| Crystal | Space group | Functional | Shear modulus [GPa] |
|---|---|---|---|
| CaGaFe4 | F-43m | ML-r2SCAN | 40 |